Estimated by a model fitted to DFT

{"compound": "θ-Al2O3", "system": "Hf_Al-K_Al complex", "method": "ML-estimated HSE06", "Fermi-level-dependent binding energy at the conduction band's bottom [eV]": -0.22}
{"compound": "Si2N2O", "space_group": "Cmc21", "system": "one N atom in place of a host O atom adjacent to interstitial O", "method": "surrogate HSE06", "charge-conserving binding energy for N_O(+1) + O_i(+1) → N_O–O_i(+2) [eV]": 1.86}
{"compound": "wurtzite ZnO", "space_group": "P63mc", "system": "Ta in place of one Zn atom beside Nb on the Zn site", "method": "estimated HSE06", "remark": "shallow levels aren't counted", "location of ε(+5/+4) above the valence band edge [eV]": 0.95}
{"compound": "diamond cubic Si", "space_group": "Fd-3m", "system": "N on Si's site next to interstitial Na", "method": "ML-HSE06", "E_B (neutral) [eV]": 1.38}
{"compound": "4H-SiC", "space_group": "P63mc", "system": "F on Si's site next to interstitial vanadium (V, which isn't a vacancy)", "method": "estimated HSE06", "binding energy of the complex for EF at the VBM (positive if bound) [eV]": -0.51}
{"compound": "BAs", "space_group": "F-43m", "system": "chromium migration by the interstitial mechanism, zinc-blende, charge +1", "method": "ML-predicted r2SCAN", "migration enthalpy [eV]": 2.06}
{"compound": "Y3Al5O12", "system": "As on the O site paired with a O vacancy with charge +3, garnet", "method": "estimated r2SCAN", "migration barrier [eV]": 1.96}
{"compound": "Co", "space_group": "P63/mmc", "system": "iodine hopping via vacancies, hcp, on Co's site, paired with a vacancy of Co", "method": "ML-r2SCAN", "hopping barrier for long-range diffusion [eV]": 1.03}
{"compound": "monoclinic HfO2", "system": "Nb on Hf's site next to Ta on Hf's site", "method": "ML-HSE06", "remark": "shallow levels aren't counted", "ε(+1/0) measured down from the conduction band edge [eV]": 1.44}
{"compound": "litharge-type SnO", "system": "single Cu interstitial as a nearest neighbour of the Cu interstitial", "method": "estimated HSE06", "binding energy (positive if they attract) (between neutral defects) [eV]": 0.01}
{"compound": "zinc-blende GaAs", "system": "complex of copper on the gallium site and lithium on the gallium site", "method": "ML-predicted HSE06", "complex binding energy, Cu_Ga(-1) + Li_Ga(-2) → Cu_Ga–Li_Ga(-3) [eV]": -0.38}
{"compound": "rock-salt MgO", "system": "Ba at a Mg site paired with S at an O site", "method": "estimated HSE06", "remark": "shallow levels aren't counted", "energy of the +2/0 transition above the valence band top [eV]": 0.98}